Estimated by a model fitted to DFT

Q: What does ML-predicted r²SCAN+rVV10 give for I-4 Cu2ZnGeTe4(001) on Fm-3m KCl(100)?
A: The work of separation W_sep is 0.3 J/m^2.

Q: What does ML-predicted r²SCAN+rVV10 give for P63/mmc Pt2B(0001) on Pnma LaYO3(110) (remark: this method failed a lab check: work of separation)?
A: The work of separation W_sep is 1.6 J/m^2.

Task: estimate the ML-predicted r²SCAN+rVV10 result for the Fm-3m PaAs (100)/Fm-3m YSe (100) interface.
Answer: work of separation W_sep 1.9 J/m^2

Q: What does ML-predicted r²SCAN+rVV10 give for the Fm-3m K2SiF6 (110)/Fm-3m Mg2Ge (110) interface?
A: The work of separation W_sep is 0.4 J/m^2.

Q: What does ML-predicted r²SCAN+rVV10 give for the Pm-3m NiAl (110)/Pmn2_1 AgCd2GaS4 (010) interface (remark: this method failed a lab check: work of separation)?
A: The work of separation W_sep is 1.2 J/m^2.

Task: estimate the ML-predicted r²SCAN+rVV10 result for the I4_1/amd Mo2N (101)/P4/mmm FePt (101) interface.
Answer: work of separation W_sep 4.2 J/m^2

Q: What does ML-predicted r²SCAN+rVV10 give for the P-6m2 WN (0001)/Fm-3m GeTe (111) interface (remark: this method failed a lab check: work of separation)?
A: The work of separation W_sep is 1.9 J/m^2.

Task: estimate the ML-predicted r²SCAN+rVV10 result for the I-4 Ni3P (110)/Fd-3m ScNi2 (111) interface.
Answer: work of separation W_sep 3.6 J/m^2

Q: What does ML-predicted r²SCAN+rVV10 give for the Si2N2O (010)–Ca (001) interface (remark: this method failed its lab check)?
A: The work of separation W_sep is 2.4 J/m^2.

Task: estimate the ML-predicted r²SCAN+rVV10 result for R-3m Bi3Se4(0001) on Pca21 ZrO2(100) (remark: this method failed a lab check: work of separation).
Answer: work of separation W_sep 0.3 J/m^2

Q: What does ML-predicted r²SCAN+rVV10 give for R-3m RbTbSe2(0001) on R-3m YOF(0001)?
A: The work of separation W_sep is 0.1 J/m^2.

Q: What does ML-predicted r²SCAN+rVV10 give for the Pnma NiSi (111)/Fd-3m Si (111) interface (remark: this method failed a lab check: work of separation)?
A: The work of separation W_sep is 3.1 J/m^2.

Task: estimate the ML-predicted r²SCAN+rVV10 result for the Pn-3m SiC2N4 (111)/P-3m1 CaCd2Sb2 (0001) interface.
Answer: work of separation W_sep 0.8 J/m^2

Task: estimate the ML-predicted r²SCAN+rVV10 result for the P-3m1 Ag2F (01-11)/Fm-3m YH2 (111) interface.
Answer: work of separation W_sep 2.5 J/m^2

Q: What does ML-predicted r²SCAN+rVV10 give for the Pnma Cr3C2 (100)/P6/mmm NbB2 (0001) interface?
A: The work of separation W_sep is 5.4 J/m^2.

Task: estimate the ML-predicted r²SCAN+rVV10 result for the I4_1/amd Sn (110)/R-3m SrCN2 (11-20) interface (remark: this method failed a lab check: work of separation).
Answer: work of separation W_sep 0.5 J/m^2

Task: estimate the ML-predicted r²SCAN+rVV10 result for the P2_13 PdGa (100)/Pmc2_1 ScAlN2 (010) [wurtzite (10-10)] interface (remark: this method failed a lab check: work of separation).
Answer: work of separation W_sep 2.3 J/m^2

Task: estimate the ML-predicted r²SCAN+rVV10 result for the P6_3/mmc PdTe (10-10)/P4_2/nmc ZrO2 (100) interface (remark: this method failed a lab check: work of separation).
Answer: work of separation W_sep 0.4 J/m^2

Q: What does ML-predicted r²SCAN+rVV10 give for the Pnnm NiSb2 (010)/Pm-3m KMgF3 (100) interface (remark: this method failed a lab check: work of separation)?
A: The work of separation W_sep is 0.2 J/m^2.

Task: estimate the ML-predicted r²SCAN+rVV10 result for Pm-3m NdCd(110) on Cmcm Zr3AlN(010).
Answer: work of separation W_sep 2.7 J/m^2

Task: estimate the ML-predicted r²SCAN+rVV10 result for the Pm-3m HoTl (100)/I-4 ZnGa2Se4 (100) interface (remark: this method failed a lab check: work of separation).
Answer: work of separation W_sep 2.1 J/m^2

Q: What does ML-predicted r²SCAN+rVV10 give for P42/mnm RuO2(100) on Fm-3m Pb(110)?
A: The work of separation W_sep is 1.2 J/m^2.

Q: What does ML-predicted r²SCAN+rVV10 give for the Pnma PtSi (011)/I4_1md NbAs (001) interface?
A: The work of separation W_sep is 3.8 J/m^2.

Task: estimate the ML-predicted r²SCAN+rVV10 result for the P-42_1c Pd4S (100)/I4_1/amd BaCu2O2 (100) interface (remark: this method failed a lab check: work of separation).
Answer: work of separation W_sep 1.8 J/m^2